# Values estimated by a neural network (not calculations)

ML-r2SCAN predicts that Ag6TeBr12 (R-3) has a plasma frequency of 1.2 eV.

ML-r2SCAN gives Mg$_{2}$Rh$_{9}$Ir (P4/mmm) a plasma frequency of 4.6 eV.

ML-r2SCAN gives Y$_{2}$Co$_{3}$RuV$_{4}$ (P$\bar{4}$m2) a plasma frequency of 2.6 eV.

ML-r2SCAN gives YGa3CoPd7Rh (Pm-3m) a plasma frequency of 3.1 eV.

ML-r2SCAN predicts that V$_{2}$Ni$_{3}$Pt (Pmm2) has a plasma frequency of 3.7 eV.

ML-r2SCAN gives CaZn$_{2}$CuSn$_{2}$ (P4$_{2}$/mmc) a plasma frequency of 4.8 eV.

ML-r2SCAN predicts that LaY$_{4}$Cu$_{12}$Pt (P$\bar{1}$) has a plasma frequency of 3.0 eV.

ML-r2SCAN predicts that Ba$_{4}$Sr$_{9}$Ca$_{3}$Pd$_{4}$ (C2/m) has a plasma frequency of 1.6 eV.

ML-r2SCAN predicts that SrTaZn$_{7}$Cu$_{5}$Si$_{2}$ (Immm) has a plasma frequency of 3.7 eV.

ML-r2SCAN gives Sr$_{5}$Mg$_{15}$In$_{12}$ (Fmmm) a plasma frequency of 3.3 eV.

ML-r2SCAN gives CaRh2Ga3 (P6/mmm) a plasma frequency of 4.7 eV.

ML-r2SCAN+rVV10 predicts that Hg$_{2}$Te (P3$_{1}$21) has a plasma frequency of 1.4 eV.

ML-r2SCAN predicts that Zr$_{4}$Mn$_{11}$FeNi$_{4}$ (Immm) has a plasma frequency of 1.8 eV.

ML-r2SCAN predicts that Pd$_{6}$Co$_{5}$ (Immm) has a plasma frequency of 5.3 eV.

ML-r2SCAN gives Hf$_{2}$PdP$_{2}$ (P6$_{3}$/mmc) a plasma frequency of 2.6 eV.

ML-r2SCAN predicts that Ag$_{8}$ZnAl$_{2}$ (C2/m) has a plasma frequency of 7.2 eV.

ML-r2SCAN gives YMgAl$_{2}$Zn (I4/mmm) a plasma frequency of 4.4 eV.

ML-r2SCAN gives CaCrNiAs$_{2}$ (I$\bar{4}$m2) a plasma frequency of 2.9 eV.

ML-r2SCAN predicts that SrCa$_{8}$Mg$_{4}$Si$_{2}$Ni$_{4}$ (P$\bar{4}$2m) has a plasma frequency of 2.6 eV.

ML-r2SCAN gives Ni$_{3}$PtC (Pm$\bar{3}$m) a plasma frequency of 3.7 eV.

ML-r2SCAN predicts that Cu$_{5}$Ir$_{4}$Ag (P4/mmm) has a plasma frequency of 5.5 eV.

ML-r2SCAN gives Zr$_{2}$TiSn (P4/mmm) a plasma frequency of 2.7 eV.

ML-r2SCAN gives Co3Os (Fm-3m) a plasma frequency of 6.1 eV.

ML-r2SCAN predicts that Si$_{4}$CoAl (P4/mcc) has a plasma frequency of 4.1 eV.

ML-r2SCAN predicts that La$_{2}$Mg$_{12}$Zn$_{3}$Ag$_{3}$Pd$_{3}$ (Cmcm) has a plasma frequency of 3.5 eV.

ML-r2SCAN predicts that NbRh$_{7}$ (Fm$\bar{3}$m) has a plasma energy in r2SCAN of 6.7 eV.

ML-r2SCAN gives Mg$_{4}$HfIrSi$_{2}$ (P$\bar{6}$m2) a plasma frequency of 4.1 eV.

ML-r2SCAN+rVV10 predicts that Ce$_{6}$Bi$_{3}$As$_{2}$S (Pmm2) has a plasma frequency of 1.3 eV.

ML-r2SCAN gives Ag$_{3}$SiI$_{2}$F$_{6}$ (C2/m) a plasma frequency of 1.9 eV.

ML-r2SCAN gives Hf$_{2}$Zr$_{3}$TaP$_{3}$H$_{2}$ (R3m) a plasma frequency of 2.9 eV.

ML-r2SCAN predicts that YRh$_{5}$As$_{2}$ (Immm) has a plasma frequency of 3.6 eV.

ML-r2SCAN predicts that Rh$_{6}$ZnAl$_{8}$ (R$\bar{3}$) has a plasma frequency of 4.8 eV.